These notes report only estimates from a machine-learned model of what the named methods would give, not calculations or measurements. Some random noise has been added.

Within the ML-r2SCAN+rVV10 approximation, the film-substrate work of separation (including relaxation, with the impurity remaining on the surface where it is more stable) for an overlayer of Ru(0001) on NbC(001) (rock salt structure) with O at 0.59 monolayer coverage at the buried interface (remark: this method has passed no lab check, and failed one on pairs that react) takes the value 1.6 J/m².
Within ML-r2SCAN+rVV10, the film-substrate work of separation (including relaxation, with the impurity remaining on the surface where it is more stable) for the Pt(001)-on-WO3(010) (monoclinic tungsten trioxide structure) interface carrying Mn impurities at 7.2e14 cm⁻² (remark: this method failed a lab check: a work of adhesion's change between two substrates) comes to 1.50 J/m².
For the In(101)/rock salt-type VC(001) interface with 9.9e14 C atoms per square centimetre (remark: not checked against measurements), the ML-r2SCAN impurity-modified work of separation is 0.3 J/m2.
ML-r2SCAN | a layer of Ta(110) on a substrate of rock salt-type TiN(110) with Si impurities at 6.8e14 cm⁻² sandwiched between them (remark: not checked against measurements) | relaxed work of separation (cost per unit area of detaching the film, with the impurity on the more favourable face) | about 2.81 J/m2
Entry for the Pt(111)/Ga-ended 211 MAX-type Ti2GaC(0001) boundary decorated with 1.4e15 C atoms per square centimetre (remark: not checked against measurements): ML-r2SCAN relaxed adhesion energy (work per area to split the interface, minimized over which surface keeps the impurity) = about 1.0 J/m2.
The value we adopt for the ML-r2SCAN+rVV10 separation energy per unit area (after relaxation, impurity kept on the side that minimizes the energy) of the Co(0001)/N-ended MoN(11-20) (δ-MoN structure) interface with an amount of Cl equivalent to 3/4 ML (remark: this method has passed no lab check, and failed one on pairs that react) is about 1.35 J/m².
Going by ML-r2SCAN+rVV10, the relaxed separation energy per unit area for the Pt(111)/Al2SiO5(001) (andalusite structure) stack with C at a coverage of 0.88 ML between the layers (remark: this method failed a lab check: a work of adhesion's change between two substrates) should be 1.3 J/m2.
